Machine-learning estimates, not calculations

With ML-estimated HSE06, we obtain for diffusion of interstitial silver in tetragonal zirconia (P42/nmc, no. 137) (+2 charge state) a migration barrier of 1.9 eV.
With estimated r2SCAN, we obtain for vacancy-mediated indium diffusion on the carbon sublattice in 3C-silicon carbide (F-43m, no. 216) (+1 charge state) a migration barrier of 7.05 eV.